Surrogate-model predictions for possibly hypothetical materials (not simulated directly).

[ML-r²SCAN with HSE06 band edges] Ba4Ni3O10 in Cmce, No. 64, substitutional bromine on the oxygen site (BrO) (remark: further charges may be stable): transition level ε(0/+) measured from the VBM = 1.63 eV
[ML-DD-RSH-CAM] CuP2O6 (cupric metaphosphate) in C2/c, No. 15, interstitial oxygen (O_i) (remark: further charges may be stable): transition level ε(0/+) measured from the VBM = 2.87 eV
[ML-HSE06] CdZnTe2 in R3m, No. 160, substitutional magnesium on the zinc site (MgZn) (remark: further charges may be stable): transition level ε(0/+) measured from the VBM = 0.01 eV
[ML-HSE06] MoN2 (molybdenum dinitride) in P6_3/mmc, No. 194, substitutional sulfur on the nitrogen site (SN) (remark: further charges may be stable): transition level ε(0/+) measured from the VBM = 1.48 eV
[ML-DD-RSH-CAM] Zn3P2S8 in P-3m1, No. 164, substitutional neodymium on the phosphorus site (NdP) (remark: further charges may be stable; 4f levels left out): transition level ε(0/+) measured from the VBM = 1.00 eV
[ML-DD-RSH-CAM] AgInS2 in Pna21, interstitial H (remark: further charges may be stable): transition level ε(0/+) measured from the VBM = 2.04 eV
[ML-HSE06] NaDySe2 in R-3m, F on Se's site (remark: further charges may be stable; 4f levels left out): transition level ε(0/+) measured from the VBM = 2.62 eV
[ML-HSE06] GaN in F-43m, N on Ga's site (remark: further charges may be stable): transition level ε(0/+) measured from the VBM = 1.95 eV
[ML-r²SCAN with HSE06 band edges] TmMoO4F in C2/m, F vacancy (remark: further charges may be stable; 4f levels left out): transition level ε(0/+) measured from the VBM = 4.19 eV
[ML-r²SCAN+rVV10 with HSE06 band edges] GaS (gallium monosulfide) in P-6m2, No. 187, substitutional chlorine on the sulfur site (ClS) (remark: further charges may be stable): transition level ε(0/+) measured from the VBM = 1.62 eV
[ML-HSE06] CuHf2N3 in Cmcm, No. 63, nitrogen-site vacancy (VN) (remark: further charges may be stable): transition level ε(0/+) measured from the VBM = 1.60 eV
[ML-DD-RSH-CAM] GeIrSe in P21, Br on Se's site (remark: further charges may be stable): transition level ε(0/+) measured from the VBM = 0.70 eV
[ML-HSE06] SrZn2O3 in Immm, Bi on O's site (remark: further charges may be stable): transition level ε(0/+) measured from the VBM = 1.53 eV
[ML-r²SCAN with HSE06 band edges] Sr2DyNbO6 in P21/c, La on Sr's site (remark: further charges may be stable; 4f levels left out): transition level ε(0/+) measured from the VBM = 4.35 eV
[ML-r²SCAN with HSE06 band edges] ZnCO3 (zinc(II) carbonate) in R-3c, No. 167, hydrogen interstitial (H_i) (remark: further charges may be stable): transition level ε(0/+) measured from the VBM = 3.72 eV
[ML-r²SCAN+rVV10 with HSE06 band edges] Cu2AsPS6 in P2_1/c, No. 14, substitutional fluorine on the sulfur site (FS) (remark: further charges may be stable): transition level ε(0/+) measured from the VBM = 0.90 eV
[ML-HSE06] Li2Mg2(SO4)3 in Pbcn, Cl on O's site (remark: further charges may be stable): transition level ε(0/+) measured from the VBM = 3.64 eV
[ML-r²SCAN+rVV10 with HSE06 band edges] In6SbTe6RhS6 in Fdd2, No. 43, substitutional fluorine on the sulfur site (FS) (remark: further charges may be stable): transition level ε(0/+) measured from the VBM = 1.13 eV
[ML-HSE06] Mg4N2S in Cmcm, No. 63, nitrogen-site vacancy (VN) (remark: further charges may be stable): transition level ε(0/+) measured from the VBM = 2.74 eV
[ML-r²SCAN+rVV10 with HSE06 band edges] KNi2Se3 in R-3m, No. 166, selenium-on-nickel antisite defect (SeNi) (remark: further charges may be stable): transition level ε(0/+) measured from the VBM = 0.46 eV
[ML-HSE06] Ba2CaBi2 in Cmc2_1, No. 36, substitutional lanthanum on the calcium site (LaCa) (remark: further charges may be stable): transition level ε(0/+) measured from the VBM = 1.36 eV
[ML-r²SCAN+rVV10 with HSE06 band edges] NaLiCaMgP2 in P3m1, No. 156, substitutional indium on the magnesium site (InMg) (remark: further charges may be stable): transition level ε(0/+) measured from the VBM = 1.80 eV
[ML-HSE06] pyrite-type SiN2, substitutional sulfur on the nitrogen site (SN) (remark: further charges may be stable): transition level ε(0/+) measured from the VBM = 4.46 eV
[ML-r²SCAN+rVV10 with HSE06 band edges] Ca3CdTe4 in I-42m, Ca on Te's site (remark: further charges may be stable): transition level ε(0/+) measured from the VBM = 1.93 eV
[ML-HSE06] KHgTlTe in F-43m, No. 216, substitutional sulfur on the mercury site (SHg) (remark: further charges may be stable): transition level ε(0/+) measured from the VBM = 0.49 eV
[ML-HSE06] ZnSiAsP in I2_12_12_1, No. 24, substitutional cobalt on the silicon site (CoSi) (remark: further charges may be stable): transition level ε(0/+) measured from the VBM = 0.13 eV
[ML-r²SCAN with HSE06 band edges] LaB2O4Br in P-1, No. 2, boron-on-bromine antisite defect (BBr) (remark: further charges may be stable): transition level ε(0/+) measured from the VBM = 2.99 eV
[ML-r²SCAN+rVV10 with HSE06 band edges] Pb4GeTeS4 in R3m, No. 160, substitutional thallium on the lead site (TlPb) (remark: further charges may be stable): transition level ε(0/+) measured from the VBM = 0.05 eV
[ML-r²SCAN with HSE06 band edges] Mg2SnGeN4 in Pmn21, interstitial H (remark: further charges may be stable): transition level ε(0/+) measured from the VBM = 2.67 eV
[ML-r²SCAN with HSE06 band edges] MgSO4 in C2/m, interstitial S (remark: further charges may be stable): transition level ε(0/+) measured from the VBM = 3.25 eV
[ML-HSE06] SnGeO4 in I4_1md, No. 109, hydrogen interstitial (H_i) (remark: further charges may be stable): transition level ε(0/+) measured from the VBM = 3.05 eV
[ML-HSE06] MgPdPt2O6 in Cmmm, No. 65, hydrogen interstitial (H_i) (remark: further charges may be stable): transition level ε(0/+) measured from the VBM = 1.75 eV